Surrogate-model predictions for materials that may not exist (not first-principles results):

ML-r²SCAN+rVV10 run on film of H-phase Ti₂AlN(0001) on rhombohedral AgScO₂(011̄2) (remark: this method failed a lab check) finished: work of separation = 3.47 J/m²
ML-r²SCAN+rVV10 run on P63/mmc Zr(0001) on I4/mmm WSi2(110), fit 2 (remark: this method failed a lab check) finished: work of separation = 4.42 J/m²